crystal	symmetry	case	theory	remark	result
CaTiNiPtBi₂	I2₁2₁2₁	-	ML-DFT (r2SCAN)	-	incompressibility 94 GPa
AlP/InAs, pseudomorphic on GaAs(110)	-	-	ML-HSE06 + spin-orbit coupling	this method failed a lab check	VBO (AlP − InAs) -1.30 eV
La₃ThO₆I	Cmcm	-	ML-r²SCAN and HSE06	-	ε_s 17.9
Ag₂SnTeS₂	Cmc2₁	-	ML-r²SCAN+rVV10	-	shear modulus 11.6 GPa
Sc₂FePt	P4/mmm	-	ML-DFT (r2SCAN)	-	ω_p 4.77 eV
La2SiP2O2	Ibam	-	ML-DFT (r2SCAN)	-	ε_s 19.9
Y₂CoPt₄Ge₃	P4̄m2	-	ML-DFT (r2SCAN)	-	ω_p 2.98 eV
Ni₂Si(100) (Pnma)/Te₂SO₇(010) (Pmn2₁)	-	-	ML-r²SCAN+rVV10	this method failed a lab check	W_sep 0.52 J/m²
Na₂InIrS₄	P2/c	-	ML-HSE06+D3	-	formation energy -0.91 eV atom⁻¹
BaGa₂Si (111)	I4/mmm	-	ML-DFT (r2SCAN)	-	workfunction 3.15 eV
CeGeTh	P4/nmm	-	ML-optB86b-vdW	-	formation energy -0.55 eV atom⁻¹
amorphous Co91Zr9	-	-	ML-DFT (r2SCAN)	a learned potential made the glass	mass density ρ_m 8.64 g/cm^3
glassy In₀.₃₆Si₀.₃Sn₀.₁₈Hf₀.₁₆O₁.₈₂	-	-	ML-r²SCAN+rVV10	a learned potential made the glass	mass density ρ_m 5.88 g/cm^3
amorphous Ti76Y24 oxide	-	-	ML-r²SCAN+rVV10	a learned potential made the glass	E-modulus 123 GPa
InYTe₃	R3̄	-	ML-r²SCAN and r²SCAN+rVV10	-	ε_s 21.2
Zr5In3	P63/mcm	(0001) surface	ML-DFT (r2SCAN)	-	workfunction 3.45 eV
La₂Lu₂Cu₂Te₇	P2	-	ML-r²SCAN+D4	-	shear modulus 25.8 GPa
Cr3Si on GaAs(001)	-	-	ML-DFT (r2SCAN)	-	interfacial energy 2.12 J/m²
La₂Yb₂Ho₃Fe₅O₁₈ (110)	Ia3̄d	-	an ML model of the study of adsorption in HSE06 (starting from r²SCAN's structures)	-	energy of adsorption of OH from the Heyd–Scuseria–Ernzerhof (HSE06) functional -0.24 eV
Sr₃AgSn₂ (010)	Pnma	-	an ML model of the study of adsorption in HSE06+D4 (starting from r²SCAN's structures)	-	HSE06+D4 adsorption energy of sulfur -2.29 eV
glassy SiScOxNy (Si:Sc = 83:17, O:N = 88:12)	-	-	an ML model of a learned potential	-	ρ_mass 2.52 g/cm^3
Pt(110) (Fm3̄m)/BN(0001) (P6₃/mmc)	-	-	ML-r²SCAN+rVV10	this method failed a lab check	W_sep 0.67 J/m²
PbSe(110) (Fm3̄m)/Sc₂S₃(001) (Fddd) heterojunction	-	-	ML-r²SCAN+rVV10 with HSE06 band edges	-	VBO (PbSe − Sc₂S₃) 1.02 eV
LiNi₂AtO₆	R3	-	ML-r²SCAN+U	-	effective hole mass 8.3 m_0
Im-3m Ta(110) on P-4m2 Ga2AsP(001) [zincblende (100)]	-	-	ML-r²SCAN+rVV10 with HSE06 band edges	this method failed a lab check	n-SBH 1.04 eV
ordered Ti₆.₅Hf₀.₅TaC₈	P4/mmm	neutral vacant C site, C-rich conditions	ML-DFT (r2SCAN)	-	defect formation enthalpy ΔH_f 0.20 eV
InₓGa₁₋ₓAs (x = 0.6875)/InₓGa₁₋ₓAs (x = 0.1875), pseudomorphic on InP(001)	-	-	ML-HSE06 + spin-orbit coupling	this method failed a lab check	CBO (In₀.₁₈₇₅Ga₀.₈₁₂₅As − In₀.₆₈₇₅Ga₀.₃₁₂₅As) 0.19 eV
HfSiO₄–Hf₃Ti interface	-	-	ML-DFT (r2SCAN)	a learned potential made the glass; this method failed a lab check	effective work function 3.92 eV
Te3MoPb8O20	P1	-	ML-DFT (r2SCAN)	without LO-TO splitting	highest Γ-point phonon frequency 816 1/cm
AgInSe2	Pna21	(100) surface, from the bulk band edges	ML-hybrid DFT (HSE06)	-	ionization energy 6.08 eV
LaAlO₃(112̄0) (R3̄c)/Rb₂Te(111) (Fm3̄m) heterojunction	-	-	ML-r²SCAN+rVV10 with HSE06 band edges	-	VBO (LaAlO₃ − Rb₂Te) -2.73 eV
ScLuAs₂	R3̄m	-	ML-hybrid DFT (HSE06)	-	predicted band gap 0.00 eV